Output of a DFT surrogate for materials that may not exist

When amorphous hafnium titanium oxynitride (Hf₀.₇₈Ti₀.₂₂O₀.₈N₀.₈) is calculated with ML-r²SCAN (remark: a learned potential made the glass), the static dielectric constant is 27.0.